a-IGTO (Sn:In:Ga = 60:24:16); ML-r2SCAN+rVV10 (remark: a learned potential made the glass); elastic modulus: 124 GPa
amorphous Si95Y5 oxynitride with 64% N; ML-r2SCAN+rVV10 (remark: a learned potential made the glass); elastic modulus: 187 GPa
a-Si:H (26 at.% H, 1.704 g/cc); ML-r2SCAN+rVV10 (remark: a learned potential made the glass); elastic modulus: 52 GPa
amorphous zirconium barium hafnium oxide (Zr<sub>0.5</sub>Ba<sub>0.38</sub>Hf<sub>0.12</sub>O<sub>1.62</sub>); ML-r2SCAN+rVV10 (remark: a learned potential made the glass); elastic modulus: 78 GPa
amorphous Nb82Al18 oxide; ML-r2SCAN+rVV10 (remark: a learned potential made the glass); elastic modulus: 70 GPa
a-Si<sub>18.3</sub>B<sub>10.7</sub>Y<sub>9.1</sub>O<sub>53.3</sub>N<sub>8.7</sub>; ML-r2SCAN+rVV10 (remark: a learned potential made the glass); elastic modulus: 83 GPa
a-Si<sub>33.8</sub>B<sub>9</sub>O<sub>9.7</sub>N<sub>47.5</sub>; ML-r2SCAN+rVV10 (remark: a learned potential made the glass); elastic modulus: 218 GPa
a-Hf-Lu-La-O (cation ratio Hf:Lu:La = 88:8:4); ML-r2SCAN+rVV10 (remark: a learned potential made the glass); elastic modulus: 144 GPa
a-Y<sub>21.6</sub>Si<sub>18.4</sub>O<sub>42</sub>N<sub>18</sub>; ML-r2SCAN+rVV10 (remark: a learned potential made the glass); elastic modulus: 115 GPa
Co-Fe-Hf metallic glass (25 at.% Fe and 6 at.% Hf, balance Co); ML-r2SCAN (remark: a learned potential made the glass; the modulus is about 15% above a fully relaxed glass's); elastic modulus: 157 GPa
amorphous indium tantalum oxide (In<sub>0.65</sub>Ta<sub>0.35</sub>O<sub>1.85</sub>); ML-r2SCAN+rVV10 (remark: a learned potential made the glass); elastic modulus: 103 GPa
amorphous boron lutetium niobium oxide (B<sub>0.45</sub>Lu<sub>0.31</sub>Nb<sub>0.24</sub>O<sub>1.74</sub>); ML-r2SCAN+rVV10 (remark: a learned potential made the glass); elastic modulus: 75 GPa
amorphous silicon magnesium zirconium oxide (Si<sub>0.63</sub>Mg<sub>0.28</sub>Zr<sub>0.09</sub>O<sub>1.72</sub>); ML-r2SCAN+rVV10 (remark: a learned potential made the glass); elastic modulus: 84 GPa
Zr<sub>3</sub>Al<sub>2</sub> metallic glass (2.380 g/cc); ML-r2SCAN+rVV10 (remark: a learned potential made the glass); elastic modulus: 108 GPa
amorphous Ni62Ga20Ca18 oxide; ML-r2SCAN+rVV10 (remark: a learned potential made the glass); elastic modulus: 93 GPa
amorphous aluminum silicon lanthanum oxide (Al<sub>0.75</sub>Si<sub>0.16</sub>La<sub>0.09</sub>O<sub>1.58</sub>); ML-r2SCAN+rVV10 (remark: a learned potential made the glass); elastic modulus: 124 GPa
a-Te-Sb-Ge (21 at.% Sb and 11 at.% Ge, balance Te); ML-r2SCAN+rVV10 (remark: a learned potential made the glass); elastic modulus: 21 GPa
amorphous Al51Mo49 oxynitride with 32% N; ML-r2SCAN+rVV10 (remark: a learned potential made the glass); elastic modulus: 135 GPa
amorphous Si56Zn39B5 oxynitride with 34% N; ML-r2SCAN+rVV10 (remark: a learned potential made the glass); elastic modulus: 108 GPa
amorphous Mo40La34Ta26 oxide; ML-r2SCAN+rVV10 (remark: a learned potential made the glass); elastic modulus: 62 GPa
amorphous Zr66W34; ML-r2SCAN (remark: a learned potential made the glass; the modulus is about 15% above a fully relaxed glass's); elastic modulus: 85 GPa
a-Ge-Nb-Sb-Se (32 at.% Nb, 21 at.% Sb and 11 at.% Se, balance Ge); ML-r2SCAN+rVV10 (remark: a learned potential made the glass); elastic modulus: 79 GPa
Ni-Al metallic glass (44 at.% Al, balance Ni); ML-r2SCAN (remark: a learned potential made the glass; the modulus is about 15% above a fully relaxed glass's); elastic modulus: 131 GPa
a-IGZO (In:Zn:Ga = 54:41:5); ML-r2SCAN+rVV10 (remark: a learned potential made the glass); elastic modulus: 103 GPa
Ta-Co-Al-B metallic glass (29 at.% Co, 9 at.% Al and 7 at.% B, balance Ta); ML-r2SCAN (remark: a learned potential made the glass; the modulus is about 15% above a fully relaxed glass's); elastic modulus: 162 GPa
a-Si-Hf-As (32 at.% Hf and 15 at.% As, balance Si); ML-r2SCAN+rVV10 (remark: a learned potential made the glass); elastic modulus: 115 GPa
a-S-Bi-Sb (35 at.% Bi and 20 at.% Sb, balance S); ML-r2SCAN+rVV10 (remark: a learned potential made the glass); elastic modulus: 26 GPa
Co-Si-B-Y metallic glass (8 at.% Si, 7 at.% B and 7 at.% Y, balance Co); ML-r2SCAN (remark: a learned potential made the glass; the modulus is about 15% above a fully relaxed glass's); elastic modulus: 139 GPa
a-Se-Si-P (45 at.% Si and 4 at.% P, balance Se); ML-r2SCAN+rVV10 (remark: a learned potential made the glass); elastic modulus: 27 GPa
amorphous Zn42In36Ge16Sn6 oxide; ML-r2SCAN+rVV10 (remark: a learned potential made the glass); elastic modulus: 98 GPa
Ta-P-B metallic glass (21 at.% P and 10 at.% B, balance Ta); ML-r2SCAN (remark: a learned potential made the glass; the modulus is about 15% above a fully relaxed glass's); elastic modulus: 205 GPa
amorphous Si89Sr11 oxynitride with 29% N; ML-r2SCAN+rVV10 (remark: a learned potential made the glass); elastic modulus: 101 GPa